# A fitted model's guesses for known or invented materials

ML-r²SCAN+rVV10 run on glassy hafnium aluminum niobium oxide (Hf0.8Al0.15Nb0.05O1.95) (remark: a learned potential made the glass) finished: density (d) = 8.55 g/cm3
ML-r²SCAN+rVV10 run on glassy HfAlLaON (29.5 at.% Hf, 5.1 at.% Al, 4.3 at.% La, 37.3 at.% O and 23.8 at.% N) (remark: a learned potential made the glass) finished: density (d) = 8.79 g/cm3
ML-r²SCAN run on glassy Al-Ge (42 at.% Ge, balance Al) (remark: a learned potential made the glass) finished: density (d) = 4.25 g/cm3
ML-r²SCAN+rVV10 run on amorphous W7Ag15Te74Se4 (remark: a learned potential made the glass) finished: density (d) = 6.48 g/cm3
ML-r²SCAN+rVV10 run on amorphous Si61B20Al19 oxide (remark: a learned potential made the glass) finished: density (d) = 2.21 g/cm3
ML-r²SCAN+rVV10 run on amorphous Al40B33Si27 oxynitride with 51% N (remark: a learned potential made the glass) finished: density (d) = 2.71 g/cm3
ML-r²SCAN+rVV10 run on glassy zirconium silicon boron scandium oxide (Si/(Zr+Si+B+Sc) = 0.28, B/(Zr+Si+B+Sc) = 0.2, Sc/(Zr+Si+B+Sc) = 0.09) (remark: a learned potential made the glass) finished: density (d) = 3.80 g/cm3
ML-r²SCAN+rVV10 run on amorphous Pb35Sn41Se24 (remark: a learned potential made the glass) finished: density (d) = 6.88 g/cm3